Learned estimates of DFT results for known or invented materials (not first-principles results).

- Pb(111) deposited on YSi(010) (CrB type): ML-r2SCAN+rVV10 (remark: this method failed a lab check) interfacial cleavage energy 1.34 J/m²
- Pd, Rh as a dilute alloying solute: ML-r²SCAN dissolution energy from the elemental solute 0.22 eV
- NaPuMo2O8 in I-4: ML-HSE predicted band gap Eg 2.40 eV
- SbNS2Cl6 in Immm: ML-r2SCAN+rVV10 formation energy per atom -0.53 eV per atom
- YGa6 on an α-Ga2O3(0001) substrate: ML-r2SCAN with HSE06 band edges (remark: this method failed a lab check) barrier height ΦBn 0.53 eV
- La3Te2S2 in Cmmm: ML-r2SCAN+rVV10 predicted band gap Eg 0.00 eV
- amorphous Co-Fe-B (29 at.% Fe and 22 at.% B, balance Co): ML-r²SCAN (remark: a learned potential made the glass; the modulus is about 15% above a fully relaxed glass's) Young's modulus E 185 GPa
- Na4Tl12Se3SI24 in C2221: ML-r2SCAN+rVV10 (remark: without LO-TO splitting) highest phonon wavenumber at q = 0 (without LO–TO splitting) 257 1/cm
- MoFeP(10-10) surface in P-62m: an ML model of the study of adsorption in HSE06 (starting from r2SCAN+rVV10's structures) E_ads of HCOO (HSE06) -2.44 eV
- Hf2Pd on an InGaP2(110) substrate: ML-r²SCAN interface energy -0.11 J/m²
- C8H10N2O3 in Cc, point defect Gd_H: ML-r2SCAN with HSE06 band edges (remark: further charges may be stable; 4f levels left out) charge-state transition level (0/+) referenced to the VBM 2.18 eV
- amorphous Se-S-Sb (36 at.% S and 22 at.% Sb, balance Se): ML-r2SCAN+D3 (remark: a learned potential made the glass) ΔE_form -0.04 eV per atom
- Ca2BN2Br in R-3m: ML-HSE electronic part of the relative permittivity (εel) 3.37
- junction between GaSb0.625As0.375 and In0.6875Ga0.3125As0.1875P0.8125 on InAs(001): ML-HSE06 with spin–orbit coupling (remark: this method failed a lab check) conduction band offset (In0.6875Ga0.3125As0.1875P0.8125 relative to GaAs0.375Sb0.625) -0.11 eV
- CsNb3O6 in Cm: ML-r²SCAN me* 3.2 mₑ
- Hf2Ti3Mn2Zn in P4/mmm: ML-r²SCAN predicted band gap Eg 0.00 eV
- Mg8FeAl15O32 in R-3m: ML-HSE electronic part of the relative permittivity (εel) 2.94
- Rb8Na4Gd3ScH24 in P222: ML-r²SCAN me* 2.37 mₑ
- Ni3SnTe5 in P2/m, point defect V_Te^0, Te-rich: ML-r²SCAN formation enthalpy 1.36 eV
- W5Ni(111) surface in Cmmm: ML-r²SCAN workfunction 4.42 eV
- Mg3Ga2Se6 in R3, (11-23) surface: ML-r2SCAN+rVV10 γ_surf 0.60 J/m²
- SrAlTaO5(010) surface in C2/c, from the bulk band edges: ML-r²SCAN ionization potential 6.78 eV
- amorphous Ge-Te-S (28 at.% Te and 26 at.% S, balance Ge): ML-r2SCAN+D3 (remark: a learned potential made the glass) ΔE_form -0.07 eV per atom
- Sr2PdGe3 in P21/c: ML-r²SCAN free-carrier plasma frequency 2.50 eV
- LiVSeS in P21/c, point defect S_i, in the growth that favours it most: ML-r2SCAN+rVV10 with HSE06 band edges (remark: further charges may be stable) energy of defect formation with the Fermi level at the gap centre 2.22 eV
- Sc3Au3Ga2 in C2/m: ML-r²SCAN free-carrier plasma frequency 3.58 eV
- InHfTaO6 in P42nm: ML-r²SCAN static dielectric constant ε0 24.4
- MgVTi4N6 in P-3m1, (10-14) surface: ML-r²SCAN workfunction 2.98 eV
- (Al,Nd)Ox-inserted amorphous SiO2/HfO2 (inserted cations: 75% Al, 25% Nd): ML-r²SCAN (remark: a learned potential made the glass; this method failed a lab check; the HfO2 is largely crystalline) ΔVt -0.125 V
- O10H12I8N2Te in C2/c: ML-r2SCAN+rVV10 hole effective mass mp* 2.74 mₑ
- junction between Ga0.0625Al0.9375Sb and CdTe on GaSb(001): ML-HSE06 with spin–orbit coupling (remark: this method failed a lab check) conduction band offset (CdTe relative to Al0.9375Ga0.0625Sb) -0.49 eV
- amorphous Te-Sb-S (32 at.% Sb and 29 at.% S, balance Te): ML-r2SCAN with HSE06's shift (remark: a learned potential made the glass; this method failed a lab check) predicted E_Tauc 0.86 eV